Estimated by a model fitted to DFT

Task: estimate the ML-estimated r2SCAN+rVV10 result for hcp erbium (10-11) on top of hexagonal Zr5Al3C (10-11).
Answer: interface separation energy 2.9 J m⁻²